| Compound | Space group | System | Method | Ionization energy [eV] |
|---|---|---|---|---|
| (0 1 1)-oriented Ba2In4S12Se2Si3 surface | P2_12_12_1, no. 19 | from the bulk band edges | ML-HSE06 | 6.65 |
| (2 1 0)-oriented CaGeSr surface | Pnma, no. 62 | from the bulk band edges | ML-r²SCAN | 3.22 |
| (1 1 0)-oriented B3 AlSb surface | - | from the bulk band edges | ML-r2SCAN+rVV10 | 5.07 |
| (0 1 0)-oriented INaO6Sr2 surface | P2_1/c, no. 14 | from the bulk band edges | ML-HSE06 | 7.63 |